# Surrogate-model predictions for materials that may not exist (not simulated directly)

[ML-r²SCAN+rVV10 with HSE06 band edges] In7CoSb8 (space group F-43m), Ni on Sb's site (remark: further charges may be stable): transition level ε(0/-1) measured from the VBM = 0.2 eV
[ML-DD-RSH-CAM] AgMg2GaS4 (space group I-42m), P on S's site (remark: further charges may be stable): transition level ε(0/-1) measured from the VBM = 2.1 eV
[ML-r²SCAN with HSE06 band edges] CaTiIrO6 (space group #163), Pt-for-O substitution (remark: further charges may be stable): transition level ε(0/-1) measured from the VBM = 1.6 eV
[ML-r²SCAN+rVV10 with HSE06 band edges] TlSmP2Se6 (space group #4), P-on-Se antisite defect (remark: further charges may be stable; 4f levels left out): transition level ε(0/-1) measured from the VBM = 0.9 eV
[ML-r²SCAN with HSE06 band edges] Ag2CdSiTeS3 (space group #8), Mg-for-Ag substitution (remark: further charges may be stable): transition level ε(0/-1) measured from the VBM = 1.6 eV
[ML-HSE] BaGaSiH (space group #156), Nb-for-Si substitution (remark: further charges may be stable): transition level ε(0/-1) measured from the VBM = 0.8 eV
[ML-HSE] BaBPO5 (barium borophosphate) (space group #154), Be-for-B substitution (remark: further charges may be stable): transition level ε(0/-1) measured from the VBM = 0.9 eV
[ML-HSE] TbPO4 (space group I41/amd), Mg on Tb's site (remark: further charges may be stable; 4f levels left out): transition level ε(0/-1) measured from the VBM = 0.6 eV
[ML-r²SCAN with HSE06 band edges] BeMgGe2As4 (space group #121), Be-on-Ge antisite defect (remark: further charges may be stable): transition level ε(0/-1) measured from the VBM = 0.0 eV
[ML-DD-RSH-CAM] MnTl6GeN2O9 (space group #166), O vacancy (remark: further charges may be stable): transition level ε(0/-1) measured from the VBM = 1.8 eV
[ML-r²SCAN] ferroelectric orthorhombic hafnium oxide, Mn-for-Hf substitution (remark: further charges may be stable): transition level ε(0/-1) measured from the VBM = 2.0 eV
[ML-r²SCAN with HSE06 band edges] Zn2TaN3 (space group Cmc21), Li on Zn's site (remark: further charges may be stable): transition level ε(0/-1) measured from the VBM = 0.3 eV
[ML-HSE] K2ScNpS4 (space group #187), Sc vacancy (remark: further charges may be stable): transition level ε(0/-1) measured from the VBM = 0.4 eV
[ML-r²SCAN with HSE06 band edges] AgCrGeSe3 (space group #63), Cr vacancy (remark: further charges may be stable): transition level ε(0/-1) measured from the VBM = 0.1 eV
[ML-r²SCAN+rVV10 with HSE06 band edges] P (space group Cmce), Ge on P's site (remark: further charges may be stable): transition level ε(0/-1) measured from the VBM = 0.0 eV
[ML-HSE] TiO2 (titanium dioxide) (space group #60), Nb-for-Ti substitution (remark: further charges may be stable): transition level ε(0/-1) measured from the VBM = 4.1 eV